Approximate values from a learned model for known or invented materials (not calculations):

We ran ML-r²SCAN+rVV10 on AlSiZrON glass (19.1 at.% Al, 19.1 at.% Si, 1.6 at.% Zr, 40.3 at.% O and 19.9 at.% N) (remark: a learned potential made the glass) and found that its ΔE_form is -2.4 eV atom⁻¹. When the β-Al0.75In0.5Ga0.75O3/β-(Al0.625Ga0.375)2O3 interface, pseudomorphic on β-Al0.5Ga1.5O3(001) is calculated with an ML model of a dielectric-dependent hybrid + spin-orbit coupling (remark: this method failed a lab check), the valence band lineup (β-Al0.75In0.5Ga0.75O3 measured from β-Al1.25Ga0.75O3) is 0.4 eV. We ran ML-r2SCAN on Mg2GeS4 [I-42m] and found that its total (electronic + ionic) dielectric constant is 7. When Sr2NiScFeO3 [P4/nmm] is calculated with ML-r²SCAN+rVV10, the ΔE_f is -2.3 eV atom⁻¹. We ran ML-r2SCAN on TiNi on AlGaN2(0001) and found that its interfacial energy γ is -0.8 J m-2. We ran ML-r2SCAN on a single C ↔ Ca site swap in CaAl2C2 [P63/mmc] (charge: 0) and found that its swap energy ΔE_swap for two nearby atoms is 8.5 eV. We ran ML-HSE06 on Na3Y3Sc3TeS14 [R-3m] and found that its estimated E_g is 0.0 eV. When Ac(111) on top of rhombohedral LaAlO3(10-11) is calculated with ML-r²SCAN+rVV10 with HSE06 band edges (remark: this method failed a lab check), the n-type Schottky barrier height is 0.8 eV. When CsLiThTe3 [Cmcm] is calculated with ML-HSE06, the estimated E_g is 2.3 eV. When SrLaCoTiO6 [F-43m] is calculated with ML-r2SCAN, the electronic part of the relative permittivity at the r²SCAN level is 6.5. When ZrSi(010) on a B6O(10-11) substrate is calculated with ML-r²SCAN+rVV10 (remark: this method failed a lab check), the work of separation per unit area is 3.1 J m-2. We ran ML-HSE06 + spin-orbit coupling on the HgZnSe (18.75% Hg)/In0.0625Al0.9375As0.5P0.5 interface, pseudomorphic on GaP(001) (remark: this method failed a lab check) and found that its conduction band lineup (In0.0625Al0.9375As0.5P0.5 measured from Hg0.1875Zn0.8125Se) is 0.1 eV. When Ag(100) on top of Ba2OTe(001) is calculated with ML-r²SCAN+rVV10 with HSE06 band edges (remark: this method failed a lab check), the n-type Schottky barrier height is 0.5 eV. We ran ML-HSE06 on Ca2YCu2GaO7 [Ima2] and found that its ion-clamped dielectric constant is 4.1. When Th2Fe2Cl [P63/mmc] is calculated with ML-r2SCAN, the bulk modulus B_0 is 69 GPa. When 1L PtTe2 supported on As(0001) is calculated with ML-r²SCAN+rVV10 with HSE06 band edges (remark: this method failed a lab check), the n-type Schottky barrier height is 0.4 eV.